Surrogate-model predictions

When B on Hf's site next to interstitial H in monoclinic HfO2 [P21/c] is calculated with ML-HSE06, the association energy (Fermi level at the host's own trapped hole's level, positive means attraction) is 0.65 eV.